# Predictions of a model fitted to DFT for possibly hypothetical materials (not calculations)

1. melt-quenched amorphous Ge–Sb–Se–S (11 at.% Ge, 18 at.% Sb, 54 at.% Se and 17 at.% S): ML-HSE06 hybrid DFT (remark: a learned potential made the glass) estimated electronic gap not counting tail states 2.06 eV